Estimated by a model fitted to DFT

## Fm-3m Ir(100) on I-42d CdSnAs2(100)
estimated r2SCAN+rVV10 results
remark: this method failed a lab check: work of separation
ideal work of separation: 3.23 J/m2

## hexagonal Ni3N(10-11) grown on orthorhombic Mg2SiO4(100)
estimated r2SCAN+rVV10 results
remark: this method failed a lab check: work of separation
ideal work of separation: 1.63 J/m2